Machine-learning estimates, not calculations

{"compound": "TlInTe2(110) on a Th2N2Te(101) substrate", "method": "ML-estimated r2SCAN+rVV10", "ideal work of separation (W_sep) [J/m^2]": 0.73}
{"compound": "IrGe4(10-10) on a Mg(10-10) substrate", "method": "ML-estimated r2SCAN+rVV10", "ideal work of separation (W_sep) [J/m^2]": 1.72}